Surrogate-model predictions

monoclinic HfO2 (space group P21/c), Ba-on-Hf substitution adjacent to an extra Be atom between lattice sites | ML-estimated HSE06 | binding energy of the 0 complex 1.41 eV